Machine-learning estimates, not calculations

4H-SiC (P63mc), one O atom in place of a host C atom as a nearest neighbour of F on the C sublattice
functional: ML-HSE06
binding energy (positive if they attract) (F_C(+1) + O_C(+2) → F_C–O_C(+3)): -0.1 eV

HfO2 (Pca21), Hf vacancy immediately neighbouring substitutional La on the Hf site
functional: surrogate HSE06
remark: shallow levels aren't counted
0/-1 level, VBM-referenced: 1.11 eV

θ-Al2O3, Nb occupying one Al site next to F substituting for O
functional: surrogate HSE06
association energy for F_O(+1) + Nb_Al(+2) → F_O–Nb_Al(+3): -1.14 eV

monoclinic ZrO2, 1NN complex of Ta on the Zr sublattice with one Li atom in an interstitial position
functional: ML-estimated HSE06
fixed-charge binding energy for Ta_Zr(0) + Li_i(+1) → Ta_Zr–Li_i(+1): 0.14 eV